Output of a DFT surrogate for real and hypothetical materials (not simulated directly).

Q: What does ML-r²SCAN+rVV10 give for CaV2Co2BP2 [P-42m]?
A: The modulus of rigidity (G) is 83 GPa.

Task: estimate the ML-r2SCAN meta-GGA result for Al3Te4 [C2221].
Answer: modulus of rigidity (G) 15 GPa